Properties predicted by machine learning for materials that may not exist (not calculations)

the crystalline IrTa/a-Al2O3 interface was studied in ML-r2SCAN (remark: a learned potential made the glass; this method failed a lab check), where its effective work function equals 4.39 eV.
BaMn2(CrO4)2 in #5 was studied in ML-r2SCAN+U, where its hole mass equals 5.6 m_e.